Estimates for ideal, clean interfaces

| compound | functional | remark | ideal work of separation (W_sep) [J m-2] |
|---|---|---|---|
| P63/mmc Hf(0001) on P63/mmc Cr2AlC(0001) | estimated r2SCAN+rVV10 | - | 4.89 |
| tetragonal Ti2N(110) on a β-Mn-type Mo3Al2C(100) substrate | estimated r2SCAN+rVV10 | - | 4.83 |
| hexagonal NbN(10-12) on an orthorhombic PdGe(011) substrate | estimated r2SCAN+rVV10 | - | 3.46 |
| P42/nmc ZrO2(001) on Pm-3m K3AuO(100) | estimated r2SCAN+rVV10 | - | 0.66 |
| fcc Al(110) on a sulvanite-type Cu3TaTe4(110) substrate | estimated r2SCAN+rVV10 | this method failed a lab check: work of separation | 0.75 |
| CaCu5-type YCo5(0001) on a rhombohedral IrF3(0001) substrate | estimated r2SCAN+rVV10 | this method failed a lab check: work of separation | 3.17 |
| α-Pt2Si(101) on a cubic AlP(110) substrate | estimated r2SCAN+rVV10 | this method failed a lab check: work of separation | 1.8 |
| rhombohedral CuRhO2(10-14) on a hexagonal CdSe(11-20) substrate | estimated r2SCAN+rVV10 | - | 0.94 |